Machine-learning estimates, not calculations

{"compound": "silicon", "system": "complex formed by interstitial Cu and interstitial O", "method": "ML-estimated HSE06 hybrid DFT", "binding energy (positive if they attract) (Cu_i(+1) + O_i(0) → Cu_i–O_i(+1)) [eV]": 0.28}
{"compound": "monoclinic hafnium oxide", "space_group": "P21/c, #14", "system": "complex formed by Na at the Hf position and Sr at the Hf position", "method": "surrogate HSE06 hybrid DFT", "binding energy (positive if they attract) (between neutral defects) [eV]": 1.51}
{"compound": "magnesium oxide", "system": "complex formed by Zn at the Mg position and interstitial K", "method": "ML-predicted HSE06 hybrid DFT", "binding energy (positive if they attract) (Zn_Mg(+1) + K_i(+1) → Zn_Mg–K_i(+2)) [eV]": -0.14}
{"compound": "2H-molybdenum disulfide", "system": "complex formed by F at the S position and Ge at the Mo position", "method": "surrogate HSE06 hybrid DFT", "binding energy (positive if they attract) (Fermi level at the conduction band's bottom) [eV]": 0.59}
{"compound": "zinc-blende boron arsenide", "system": "complex formed by N at the As position and a vacancy on the As sublattice", "method": "ML-predicted HSE06 hybrid DFT", "binding energy (positive if they attract) (N_As(0) + v_As(0) → N_As–v_As(0)) [eV]": 0.63}
{"compound": "bixbyite indium oxide", "system": "complex formed by C at the O position and interstitial Cl", "method": "ML-estimated HSE06 hybrid DFT", "binding energy (positive if they attract) (C_O(+2) + Cl_i(+1) + 2 e⁻ → C_O–Cl_i(+1)) [eV]": 0.73}
{"compound": "sinoite (disilicon dinitride oxide)", "system": "complex formed by Na at the Si position and interstitial Li", "method": "ML-predicted HSE06 hybrid DFT", "binding energy (positive if they attract) (Na_Si(-3) + Li_i(+1) → Na_Si–Li_i(-2)) [eV]": 3.08}
{"compound": "wurtzite AlN", "space_group": "P63mc", "system": "Al on N's site next to S on N's site", "method": "ML-estimated HSE06 hybrid DFT", "binding energy (positive if they attract) (Al_N(+2) + S_N(+1) → Al_N–S_N(+3)) [eV]": -0.63}
{"compound": "IGZO", "space_group": "P2/m, #10", "system": "complex formed by interstitial Cr and interstitial Li, atomically ordered alloy", "method": "ML-HSE06 hybrid DFT", "binding energy (positive if they attract) (Cr_i(0) + Li_i(+1) → Cr_i–Li_i(+1)) [eV]": 0.31}
{"compound": "anatase TiO2", "space_group": "I41/amd", "system": "Ti on O's site next to interstitial Cl", "method": "ML-predicted HSE06 hybrid DFT", "binding energy (positive if they attract) (Fermi level at the conduction band's bottom) [eV]": 0.89}
{"compound": "zirconium silicate", "space_group": "I41/amd, #141", "system": "complex formed by Al at the Si position and interstitial Cl", "method": "surrogate HSE06 hybrid DFT", "binding energy (positive if they attract) (Al_Si(0) + Cl_i(+1) → Al_Si–Cl_i(+1)) [eV]": 1.2}
{"compound": "cuprous oxide", "space_group": "Pn-3m, #224", "system": "complex formed by N at the O position and Te at the O position", "method": "ML-predicted HSE06 hybrid DFT", "binding energy (positive if they attract) (Fermi level at the conduction band's bottom) [eV]": 0.1}